# ML estimates for known or invented materials (not simulated directly)

With ML-r2SCAN, we obtain for H12C13N4Cl3 (C2/c, No. 15) an electronic permittivity of 3.17.